All values below are estimates from a machine-learned model of what the named method would give, not calculations or measurements. Some random noise has been added.

Evaluating the association energy (energy released on pairing, with all species neutral) for Ru occupying one Si site with a single C interstitial as its nearest neighbour in Si with ML-predicted HSE06 gives about 1.35 eV.
Based on ML-predicted r2SCAN, the interfacial segregation energy for one B atom in an interstitial position at the buried interface of Rh2Ge-covered Si(001) (remark: an idealized interface) is estimated at -4.1 eV.
If you need the relaxed separation work (lower of the values for leaving the impurity on the film or on the substrate) for the Ru(0001)/O-ended delafossite-type PdCoO2(0001) interface after the addition of F at 12.5 atoms per nm² (remark: this method has passed no lab check, and failed one on pairs that react), ML-predicted r2SCAN+rVV10 gives about 0.3 J/m².
If ML-predicted HSE06 is used for interstitial Cr and Zn on the Si sublattice on neighbouring sites in SiC (F-43m), the resulting association energy (energy released on pairing, with all species neutral) is 3.60 eV.
For the Cu_i defect at the buried interface of Y5Ge3 (Mn5Si3 type)-covered Si(111) (remark: an idealized interface), the segregation energy (best interface site versus semiconductor bulk, negative values favour pile-up) expected from ML-predicted r2SCAN is about -2.4 eV.
Property: full dissociation energy (cost of separating the cluster into a vacancy and individual dopants, all neutral); system: the C3SV cluster in silicon; ML-predicted HSE06 value: about 4.9 eV.
For the TiNi2Ga (relaxed from COD 1522461)/Ge(110) interface with interstitial Zn (remark: an idealized interface), the interfacial segregation energy expected from ML-predicted r2SCAN is -1.6 eV.
The short answer is that the ML-predicted r2SCAN interface segregation energy (referenced to the dopant inside the semiconductor, negative if the best interface site attracts it) for the Na_i defect at the buried interface of Sn (white tin)-covered SiGe(110) (remark: an idealized interface) is -1.03 eV.
When O at an interstitial site immediately neighbouring Ta at an interstitial site in quartz-type GeO2 is treated with ML-predicted HSE06, the pairing energy (isolated neutral defects minus neutral pair, positive if bound) is 3.9 eV.
With the ML-predicted r2SCAN functional, the work of adhesion (energy per area to part the interface into relaxed surfaces, leaving the impurity where the energy is lower) for the In(101)/La-ended X1 oxyorthosilicate-type La2SiO5(010) stack with O at a coverage of 1.17 ML between the layers (remark: not checked against measurements) works out to 0.07 J/m2.
ML-predicted r2SCAN predicts the interface segregation energy (referenced to the dopant inside the semiconductor, negative if the best interface site attracts it) for the N_Si substitutional defect at the Si(001) face beneath a layer of amorphous Ga0.9Al0.1O1.5 (remark: an idealized interface; a learned potential made the glass) to be -1.4 eV.
According to ML-predicted HSE06, the pair binding energy (neutral charge states, negative if unbound) for substitutional Au on the Ge site in the first coordination shell of interstitial Cu in quartz-type GeO2 equals about 3.6 eV.
The ML-predicted r2SCAN+rVV10 number for the impurity-modified work of separation of Sb(0001) in contact with Sc2O3(110) (bixbyite structure) across an interface containing an amount of H equivalent to 1.25 ML (remark: this method failed a lab check: a work of adhesion's change between two substrates) is 0.35 J/m2.
For a system consisting of P at a site normally held by Si at the interface that SiGe(001) forms with ReSi (remark: an idealized interface), the ML-predicted r2SCAN segregation energy (minimum dopant energy over interface sites minus its energy within the semiconductor) is -1.2 eV.
